Calculated results with some random noise added

{"formula": "wurtzite AlN", "sg": "P63mc", "case": "Ge on Al's site next to interstitial N", "xc": "approximate HSE06", "remark": "the host may rearrange around Ge_Al–N_i(-4); Ge_Al–N_i(-4) may not be converged", "E_b (energy cost of separating the pair) for Fermi level at the conduction band minimum [eV]": 0.33}